ML estimates (not simulated directly):

Calculations on Al2ScAc3O9 [#15] with ML-r2SCAN shifted to the HSE06 gap yield a long-wavelength refractive index of 1.99.

With ML-r2SCAN, we obtain for TlU6Cs3Te19 [#38] a g(EF) of 0.306 per eV per atom.

Calculations on Ir3CrDy2 [#194] with ML-r2SCAN yield a best-axis ρλ of 17.6 ×10⁻¹⁶ Ω m².

Calculations on IrCrCuS4 [#74] with ML-r2SCAN yield a stiffness matrix element C66 of 42.8 GPa.

With ML-r2SCAN shifted to the HSE06 gap + spin-orbit coupling, we obtain for Hg3Pa4Mg2Ba3Se9S9 [#148] a n(E ⊥ c) at 589 nm of 3.10.

Calculations on Ga4Sb3As [I-42m] (at 300 K) with ML-r2SCAN+rVV10 yield a frequency below which phonons contribute 90% of κL of 92 cm⁻¹.

With ML-r2SCAN, we obtain for Sn5InPt3 [#15] a reflectivity at 633 nm of 54.7 %.

With ML-r2SCAN+U, we obtain for VCoMg14O16 [#47] a DOS effective mass md* of the conduction band of 15.2 m_0.